A fitted model's guesses for known or invented materials (not first-principles results)

Calculations on ScAl3 [Pm-3m] with ML-r²SCAN yield a bulk modulus of 93 GPa.